Surrogate-model predictions

| Crystal | Space group | System | Functional | Result |
|---|---|---|---|---|
| ZB GaAs | - | Sb on the Ga sublattice immediately neighbouring a single Hf atom replacing Ga | ML-HSE06 | charge-conserving binding energy for Hf_Ga(+1) + Sb_Ga(+2) + 2 e⁻ → Hf_Ga–Sb_Ga(+1) -0.16 eV |
| cubic diamond (C) | - | O atom occupying a C site paired with a Li interstitial | ML-estimated HSE06 | binding energy associated with O_C(0) + Li_i(+1) → O_C–Li_i(+1) 2.09 eV |
| hafnon, HfSiO4 | - | C at an interstitial site next to substitutional Sc on the Hf site | ML-HSE06 | binding energy (positive if they attract) (Fermi level at the valence band's top) 1.76 eV |
| Cu2O | Pn-3m | W on the Cu sublattice in the first coordination shell of a vacancy left by a missing O atom | ML-estimated HSE06 | reaction energy gain for W_Cu(0) + v_O(0) → W_Cu–v_O(0) 0.26 eV |
| zinc-blende SiGe | - | complex of Al substituting for Ge and a N atom at an interstitial site, an ordered alloy | ML-HSE06 | binding energy of the complex formed via Al_Ge(-1) + N_i(-1) → Al_Ge–N_i(-2) -0.05 eV |
| alpha-Al2O3 | R-3c | Li_Al substitutional defect as a nearest neighbour of Fe substituting for Al | ML-estimated HSE06 | binding energy of the pair in charge state -3 -0.83 eV |
| litharge-type SnO | - | Li-on-Sn substitution immediately neighbouring Ti substituting for Sn | ML-predicted HSE06 | binding energy in the neutral charge state 0 eV |
| wurtzite AlN | P63mc | nearest-neighbour pair of the Ta-on-Al substitution and As substituting for N | estimated HSE06 | binding energy (attraction positive) for As_N(+2) + Ta_Al(+2) → As_N–Ta_Al(+4) -1.2 eV |
| bixbyite In2O3 | - | Zr on the In sublattice and a single Mn interstitial on neighbouring sites | ML-estimated HSE06 | neutral-state association energy 0.05 eV |
| germanium-I | - | interstitial vanadium complexed with interstitial Mn | ML-DFT-HSE06 | Eb (positive means attraction) for neutral defects 1.12 eV |
| diamond cubic Si | Fd-3m | Be occupying one Si site directly beside the Zn_Si substitutional defect | estimated HSE06 | binding energy in the neutral charge state 1.51 eV |
| 2H-WSe2 | P63/mmc | first-neighbour pair formed by W occupying one Se site and Ta substituting for W | ML-estimated HSE06 | binding energy when E_F lies at the conduction band's bottom -0.14 eV |
| monoclinic HfO2 | - | Co atom at an interstitial site beside Te substituting for O | surrogate HSE06 | fixed-charge binding energy for Te_O(0) + Co_i(+1) → Te_O–Co_i(+1) 0.53 eV |
| cubic AlAs | - | complex of cadmium substituting for aluminum and silicon in place of one arsenic atom | estimated HSE06 | energy released by the reaction Cd_Al(-1) + Si_As(-1) + 2 h⁺ → Cd_Al–Si_As(0) 0.04 eV |
| monoclinic ZrO2 | P21/c | O-on-Zr substitution directly beside the Lu_Zr substitutional defect | ML-predicted HSE06 | binding energy of the complex formed via Lu_Zr(-1) + O_Zr(+2) → Lu_Zr–O_Zr(+1) 0.85 eV |
| 3C-SiC | F-43m | N-on-Si substitution with a single B atom replacing C as its nearest neighbour | ML-estimated HSE06 | fixed-charge binding energy (q = +1) 1.61 eV |